Estimates, from a fitted model

# ML-estimated bulk modulus [gigapascals]; ML-estimated melting temperature T_m [K]; ML-estimated Debye temperature [kelvins]; ML-estimated highest phonon frequency [cm⁻¹]; ML-estimated average volume per atom [Å³ per atom]
Zr₀.₃₅Mg₀.₆₅ 61 1228 345 275 22.5
strontium hexafluorotitanate 46.1 979 341 650 13.67
Ba₂Cu₂MgO₂Se₂ 66 1546 273 459 18.69
Bi₂O₁₄P₃Zr₅ 82 1562 333 994 15.06
As₇Nd₂Rh₁₂ 171 1715 301 292 15.72
Zn0.703Cu0.037Fe0.18Ba0.08Cr2O4 192 2101 543 699 10.58
C₂Cu₂ 105 1187 404 1290 11.73
Mo₃Sb 213 1948 373 268 16.59
phosphorus mononitride 59 907 528 961 13.00
B₂Sb 95 1525 457 1048 13.78
Ca₂NiO₆Te 151 1957 489 743 11.52
PbS₀.₁₇Se₀.₈₃ 52 1297 167 62.9 28.3
Al₁₂C₁₁PrV 162 2123 707 863 11.71
HfNTiZr (Im3̄m) 146 2133 341 592 16.25
Ba2Y(SO2)4 52 1226 304 925 16.38
CeFeO3 166 2103 448 616 11.97
Gd₂O₂.₇Se₀.₃ 130 2379 367 546 15.85
Ba₃Co₃H₂S₈Sr 44.6 1292 253 966 22.0
Ru₃Si₇ 193 1778 591 477 13.72
Sr₂.₉₅Mg₀.₀₅Nd₁.₉₆Al₀.₀₄Zr₃O₁₂ 143 2536 481 741 14.35
Cl₂GeNb₃ 90 1457 303 355 19.12
In₁₂Os₄Y 97 1378 248 225 21.6
Hg₂O₁₇Ti₆Zn₃ 159 1425 408 767 11.19
I4N 9.3 330 99.2 752 37.5
Lu₀.₉₅Yb₀.₀₅VO₄ 147 2052 407 907 12.87
Pd₀.₈Co₆.₀₂Ge₀.₃W₀.₈₈ 224 1531 428 279 11.76
BeGa₂H₈ 9.9 303 274 2411 12.53
VN₀.₆O₀.₄ 247 2311 656 528 9.32
ErNbRh₂Sb₂ 136 1739 295 232 20.3
H₆MgO₆Sn 57 849 497 3133 8.35
AlF 57 994 495 455 12.70
Mn₄NaSb₁₂ 49.7 914 224 204 25.2